Within ML-r2SCAN, a neutral chlorine vacancy defect (Vac$_{\mathrm{Cl}}$) in Al$_2$Cl$_7$In (C2) (Cl-rich) is found to have a formation energy of 3.62 eV.

Within ML-r2SCAN+rVV10 with HSE06 band edges, single-layer SnS/TaS$_2$ (remark: this method failed a lab check) is found to have an n-type SBH of 1.91 eV.